1. amorphous Si77Y23 oxynitride with 9% N: an ML model of a learned potential density 2.98 g/cm³
2. glassy Al0.68Ta0.32O1.82: an ML model of a learned potential density 4.86 g/cm³
3. glassy S0.66As0.19Ge0.1Sb0.05: an ML model of a learned potential density 2.84 g/cm³
4. glassy Se0.63Ga0.23Sb0.14: an ML model of a learned potential density 4.86 g/cm³
5. amorphous Ge24As31Te45: an ML model of a learned potential density 5.12 g/cm³
6. glassy Ti0.43Al0.36Ta0.12Te0.09O1.88: an ML model of a learned potential density 4.42 g/cm³
7. glassy Te0.69As0.31: an ML model of a learned potential density 5.56 g/cm³
8. amorphous Al60La27Si13 oxide: an ML model of a learned potential density 3.94 g/cm³